Machine-learning estimates, not calculations

The Cr_i-S_i pair in 2H-MoS2 was studied in surrogate HSE06, where its charge-neutral pair binding energy equals 1.77 eV.
Within ML-HSE06, the nearest-neighbour configuration of a single Ti atom replacing Al and Cd substituting for Al in sapphire (Al2O3) (remark: shallow levels aren't counted) is found to have a ε(+1/0) above the valence band maximum of 0.57 eV.
Within ML-predicted HSE06, a single Re atom replacing In in the first coordination shell of the Y-on-In substitution in bixbyite In2O3 is found to have an energy gain upon Re_In(+1) + Y_In(0) → Re_In–Y_In(+1) of 0.12 eV.
Within estimated HSE06, the Ge_Si-Cu_i pair in 3C-SiC in F-43m is found to have a neutral-state association energy of 0.08 eV.
Within estimated HSE06, Te substituting for N with Ga substituting for Al as its nearest neighbour in wurtzite AlN in P63mc (remark: shallow levels aren't counted) is found to have a ε(+2/+1) above the valence band maximum of 0.6 eV.
Within ML-r2SCAN, the 0 state of Ti_Zn bound to a nearest-neighbour Zn vacancy in ZnTe (zinc-blende) is found to have a migration enthalpy of 1.41 eV.
A nearest-neighbor pair of C replacing an O atom and C replacing a Ga atom in β-Ga2O3 was studied in ML-predicted HSE06, where its binding energy of the complex formed via C_Ga(+1) + C_O(-2) → C_Ga–C_O(-1) equals 3.17 eV.
Carbon at a calcium site paired with strontium on the calcium site in fluorite CaF2 was studied in ML-estimated HSE06, where its binding energy in the neutral charge state equals 0.42 eV.
The 1NN complex of Ga on the Ti sublattice with substitutional Sc on the Ti site in anatase TiO2 in I41/amd was studied in ML-estimated HSE06 (remark: shallow levels aren't counted), where its transition level above valence band (+1/0) equals 0.68 eV.
Within ML-HSE06, a nearest-neighbor pair of an O atom at an interstitial site and B on the Ga site in wurtzite GaN (remark: shallow levels aren't counted) is found to have a transition level above valence band (0/-2) of 2.9 eV.
Within ML-predicted HSE06, the H_i-Ni_i complex in monoclinic HfO2 is found to have an energy lowering upon pairing, H_i(+1) + Ni_i(+2) → H_i–Ni_i(+3) of -0.29 eV.
Within ML-HSE06, Se on Si's site next to interstitial Mn in diamond cubic Si in Fd-3m is found to have a binding energy with the Fermi level at the valence band's top of -0.53 eV.